Learned estimates of DFT results for known or invented materials (not first-principles results):

ML-HSE06 + SOC run on InxGa1−xAs (x = 0.4375)–MgS0.5625Se0.3125Te0.125 heterointerface, strained to ZnSe0.5625Te0.4375 (110) (remark: this method failed a lab check) finished: conduction band offset (MgS0.5625Se0.3125Te0.125 relative to In0.4375Ga0.5625As) = 1.01 eV